Predictions of a model fitted to DFT (not calculations).

According to ML-r2SCAN+rVV10, amorphous Y74P17Ca9 oxide (remark: a learned potential made the glass) has an energy of formation of -3.61 eV per atom. According to ML-r2SCAN+rVV10, amorphous zirconium titanium silicon oxide (Ti/(Zr+Ti+Si) = 0.38, Si/(Zr+Ti+Si) = 0.18) (remark: a learned potential made the glass) has an energy of formation of -3.38 eV per atom. At the ML-r2SCAN level, amorphous Zr–Y–Ca alloy (54 at.% Zr, 32 at.% Y and 14 at.% Ca) (remark: a learned potential made the glass) shows an energy of formation of 0.20 eV per atom. At the ML-r2SCAN+rVV10 level, a-Sb–Se–S (23 at.% Sb, 38 at.% Se and 39 at.% S) (remark: a learned potential made the glass) shows an energy of formation of -0.04 eV per atom. According to ML-r2SCAN+rVV10, a-In–Te (47 at.% In and 53 at.% Te) (remark: a learned potential made the glass) has an energy of formation of -0.31 eV per atom. According to ML-r2SCAN+rVV10, a-GaZnAlZrOx (Ga:Zn:Al:Zr = 47:30:17:6) (remark: a learned potential made the glass) has an energy of formation of -2.22 eV per atom. According to ML-r2SCAN+rVV10, amorphous Sb8Se56Te36 (remark: a learned potential made the glass) has an energy of formation of 0.06 eV per atom. According to ML-r2SCAN+rVV10, a-Si-Al-O-N (cation ratio Si:Al = 88:12, N/(N+O) = 0.23) (remark: a learned potential made the glass) has an energy of formation of -2.46 eV per atom.